Neural-network predictions for real and hypothetical materials (not first-principles results).

formula, symmetry, functional, result
monoclinic ZnAl2SnO5, "P2_1, monoclinic", ML-r²SCAN+rVV10, hole mass 2.62 m_e
ZnMnSiO5, P-1, ML-r²SCAN+U, hole mass 4.3 m_e
trigonal K4PdPtI12, "P-3, trigonal", ML-r²SCAN+rVV10, hole mass 1.50 m_e
triclinic AlZn3InGe3N8, "P-1, triclinic", "ML-r²SCAN, averaged at 300 K, over all directions", mean hole mass 1.46 mₑ